Surrogate-model predictions

At the surrogate r2SCAN+rVV10 level, In(001)/ZrSi(111) shows an interfacial work of separation of 1.52 J m⁻². At the surrogate r2SCAN+rVV10 level, BaS(100)/LaOF(001) shows an interfacial work of separation of 0.69 J m⁻². According to surrogate r2SCAN+rVV10, the TiSi-terminated Ti5Si3(0001)/La(001) interface (remark: this method has passed no lab check, and failed one on pairs that react) has an interfacial work of separation of 2.57 J m⁻². According to surrogate r2SCAN+rVV10, Ti2O3(11-20)/hexagonal CdSe(10-10) (remark: this method failed a lab check: work of separation) has an interfacial work of separation of 0.63 J m⁻². According to surrogate r2SCAN+rVV10, P4/mmm MnIr(101) on Pnnm CrB4(001) has an interfacial work of separation of 4.51 J m⁻². According to surrogate r2SCAN+rVV10, Gd2BiO2(001)/Sc2C(0001) has an interfacial work of separation of 2.7 J m⁻². At the surrogate r2SCAN+rVV10 level, PbF2(110)/cubic C(111) shows an interfacial work of separation of 0.52 J m⁻². At the surrogate r2SCAN+rVV10 level, FePt(100)/Co2Si(101) shows an interfacial work of separation of 4.77 J m⁻². At the surrogate r2SCAN+rVV10 level, FePt(001)/BiInO3(100) (remark: this method failed a lab check: work of separation) shows an interfacial work of separation of 2.53 J m⁻². According to surrogate r2SCAN+rVV10, PbTe(100)/Te2SO7(010) has an interfacial work of separation of 0.16 J m⁻². At the surrogate r2SCAN+rVV10 level, P63/mcm Hf5Si3(10-10) on Pm-3m TiIr3(100) shows an interfacial work of separation of 6.15 J m⁻². At the surrogate r2SCAN+rVV10 level, MgPd(110)/Ir(110) shows an interfacial work of separation of 3.75 J m⁻². According to surrogate r2SCAN+rVV10, CoSn2(101)/NdCd(100) has an interfacial work of separation of 2.48 J m⁻². At the surrogate r2SCAN+rVV10 level, Fm-3m YSb(100) on Pnma YF3(010) (remark: this method failed a lab check: work of separation) shows an interfacial work of separation of 0.59 J m⁻². According to surrogate r2SCAN+rVV10, ScPdSb(110)/hexagonal GaN(11-20) has an interfacial work of separation of 1.85 J m⁻². According to surrogate r2SCAN+rVV10, F-43m AlP(100) on F-43m GaAs(100) has an interfacial work of separation of 2.3 J m⁻².